ML-r2SCAN+rVV10 with HSE06 band edges predicts that Fm-3m SrF2(111) on P-31m PbSb2O6(10-11) has a valence-band edge of the film above that of the substrate of -2.81 eV. ML-r2SCAN+rVV10 with HSE06 band edges predicts that tetragonal YPO4(110) deposited on cubic InP(100), fit 2 has a valence-band edge of the film above that of the substrate of -4.09 eV. ML-r2SCAN+rVV10 with HSE06 band edges predicts that γ-Sr2GeSe4(010) deposited on hexagonal BaAgSb(0001) has a valence-band edge of the film above that of the substrate of -2.42 eV. ML-r2SCAN+rVV10 with HSE06 band edges predicts that cubic KCl(100) deposited on orthorhombic Bi2TeO6(010) has a valence-band edge of the film above that of the substrate of -0.89 eV. ML-r2SCAN+rVV10 with HSE06 band edges predicts that monoclinic PbTi3O7(001) deposited on cubic CaO(100) has a valence-band edge of the film above that of the substrate of 0.31 eV. ML-r2SCAN+rVV10 with HSE06 band edges gives P63mc AlN(11-20) on P3121 GeO2(10-11) a valence-band edge of the film above that of the substrate of 1.87 eV. ML-r2SCAN+rVV10 with HSE06 band edges predicts that tetragonal BaO2(001) deposited on cubic CuI(110) has a valence-band edge of the film above that of the substrate of -0.54 eV. ML-r2SCAN+rVV10 with HSE06 band edges gives monoclinic SrAl4O7(110) deposited on orthorhombic Si2N2O(110) a valence-band edge of the film above that of the substrate of -0.54 eV.